ML-r2SCAN+rVV10 predicts that the wurtzite-type BeO(11−20)/CuAu(101) interface (remark: this method failed a lab check) has a work of separation (WoS) of 0.59 J m-2.
ML-r2SCAN+rVV10 gives the C49-type HfSi<sub>2</sub>(101)/K(110) interface (remark: this method failed a lab check) a work of separation (WoS) of 1.06 J m-2.